A dilute Ga solute in P in Cmce was studied in ML-r2SCAN+rVV10, where its E_sol relative to the pure solute element equals 0.54 eV.
Mg2GaAg2BS6 in P-1, triclinic (T = 300 K) was studied in ML-DFT (r2SCAN), where its κ_L (isotopically pure) equals 0.88 W/(m·K).